{"compound": "Fm-3m BaTe(100) on R-3c AlF3(01-12)", "method": "ML-r2SCAN+rVV10 with HSE06 band edges", "VBM of BaTe relative to AlF3 [eV]": 6.87}
{"compound": "Cd3Te4Zn", "space_group": "P63mc", "method": "ML-HSEsol", "ε∞": 7.06}
{"compound": "KSb4F13", "space_group": "I4/m", "method": "ML-r2SCAN+rVV10", "electron effective mass m* [m_0]": 1.81}
{"compound": "μ-phase Ni7Ta6", "system": "(01-12) face", "method": "ML-r2SCAN", "vacuum work function [eV]": 4.38}
{"compound": "Br11IrLa6", "space_group": "C2/m", "method": "ML-HSE06", "predicted VBM–CBM gap [eV]": 0.76}
{"compound": "BaTiO3/NaTa0.25Sb0.75O3 on La0.5Y0.5Ga0.75In0.25O3(001)", "method": "an ML model of a dielectric-dependent hybrid+SOC", "remark": "this method failed a lab check", "CBM of NaTa0.25Sb0.75O3 relative to BaTiO3 [eV]": 0.04}
{"compound": "Lu2Si2O7", "space_group": "P21/c", "system": "(001) surface, from the bulk band edges", "method": "ML-r2SCAN", "ionization potential [eV]": 7.60}
{"compound": "In (101)/LaPO4 (010) (monazite type) interface", "method": "ML-r2SCAN+rVV10 with HSE06 band edges", "n-SBH [eV]": 3.16}
{"compound": "La2O8P2Pt5Sn3", "space_group": "Cc", "system": "(13-3) face", "method": "ML-RPBE", "adsorption energy of atomic oxygen at the GGA-RPBE level [eV]": 0.51}
{"compound": "O3Zr4", "space_group": "C2/m", "method": "ML-r2SCAN", "bulk elastic modulus [GPa]": 181}
{"compound": "AlxGa1−xN (x = 0.625)/MgxZn1−xO (x = 0.375) interface, pseudomorphic on GaN(0001)", "method": "ML-HSE06+SOC", "remark": "this method failed a lab check", "CBM of Mg0.375Zn0.625O relative to Al0.625Ga0.375N [eV]": -0.63}
{"compound": "amorphous zirconium aluminum silicon oxynitride (Zr0.36Al0.34Si0.3O0.646N0.789)", "method": "ML-r2SCAN", "remark": "a learned potential made the glass", "εs": 15.5}